Values estimated by a neural network for possibly hypothetical materials (not first-principles results)

Within ML-r²SCAN, MgTi4Nb9S11 [I4/mmm] is found to have a formation energy from the elements of -1.19 eV per atom.
In11TiU12O48 [P1] was studied in ML-r²SCAN+U, where its formation energy from the elements equals -2.86 eV per atom.
Zr8Ta2VSb2As2 [F-43m] was studied in ML-r²SCAN, where its formation energy from the elements equals -0.63 eV per atom.
Within ML-optB86b-vdW, NF3 [P213] is found to have a formation energy from the elements of -0.57 eV per atom.
Within ML-r²SCAN+U, Li2SmHfO5 [P4/nmm] is found to have a formation energy from the elements of -3.02 eV per atom.
SrGeIrO5 [R-3m] was studied in ML-r²SCAN, where its formation energy from the elements equals -1.78 eV per atom.
Within ML-r²SCAN, Sr2Cu3P4 [Ibam] is found to have a formation energy from the elements of -0.70 eV per atom.
Within ML-r²SCAN, HfMg2PtO [P-6m2] is found to have a formation energy from the elements of -1.54 eV per atom.